These calculated values have been blurred a little, so none is exact.

For a system consisting of the Σ3(111) GB in Mo with interstitial O at site 3 in a 2× supercell, the approximate DFT (r2SCAN) ΔE<sub>seg</sub> per defect is about -2.04 eV.
Applied to a (11-21) grain boundary in ruthenium with sulfur atoms filling interstices 1 and 2 and replacing the host atoms at the open and crowded sites, approximate r²SCAN (VASP, on a learned potential's structure, mesh ang: 32) gives the ΔE<sub>seg</sub> per defect as about -1.91 eV.
The approximate r²SCAN (VASP, on a learned potential's structure, mesh ang: 32) functional places the ΔE<sub>seg</sub> per defect for a Σ11(113) grain boundary in Ir with C in hole 1 at -0.34 eV.
Using approximate DFT (r2SCAN), we find that the ΔE<sub>seg</sub> per defect for the Mo Σ5(310) GB with interstitial S (site 3) in a 2× supercell is about -3.08 eV.
What does approximate r²SCAN (Ansatz, relaxing) give for the ΔE<sub>seg</sub> per defect of the C-decorated Σ11(113) boundary in Rh (interstitial position 1)? about -0.11 eV.
For the Σ3(111) GB in Mo with a vacancy at its large-volume site, in a 2× supercell, the approximate DFT (r2SCAN) ΔE<sub>seg</sub> per defect is -2.35 eV.
Evaluating the ΔE<sub>seg</sub> per defect for a Σ27(552) grain boundary in Mo with its roomy atom taken out with approximate DFT (r2SCAN) gives -0.23 eV.
Next is a 2-fold supercell of the Σ7(123) GB in Cu with S_i in void 3 and C_Cu at the tight site, where approximate r²SCAN (Ansatz, on a learned potential's structure, coarse mesh) puts the ΔE<sub>seg</sub> per defect at -0.8 eV.
We report the approximate LDA (VASP, on a learned potential's structure, mesh ang: 48) ΔE<sub>seg</sub> per defect for the Mo Σ5(310) GB with interstitial C (site 1) and substitutional C (compressed site) as about -2.32 eV.
Approximate r²SCAN (VASP, on a learned potential's structure, cutoff ev: 450, mesh ang: 32) | the Σ3(112) GB in Cu with a vacancy at its large-volume site, in a 2× supercell | ΔE<sub>seg</sub> per defect | about -0.46 eV
For the ΔE<sub>seg</sub> per defect for the Cu Σ3(111) grain boundary (structure 2, 6-fold supercell) with C at interstitial site 1, the approximate LDA (Quantum ESPRESSO, on a learned potential's structure) value is -0.26 eV.
Question: For a Σ9(114) grain boundary in W with B in hole 1, what is the ΔE<sub>seg</sub> per defect in approximate r²SCAN (Ansatz, on a learned potential's structure, grain ang: 18, mesh ang: 45, relaxed ang: 11)? Answer: about -4.1 eV.
